Surrogate-model predictions

Calculations on Ta at the Hf position adjacent to C at the Hf position in monoclinic hafnium oxide with ML-estimated HSE06 yield a binding energy of the complex (C_Hf (q = +2) + Ta_Hf (q = +1) ⇌ (C_Hf-Ta_Hf) (q = +3), positive = bound) of 0.11 eV. Calculations on Ta migration by the interstitial mechanism in SiC [P63mc] (4H, charge -1) with surrogate r2SCAN yield a migration barrier of 2.28 eV.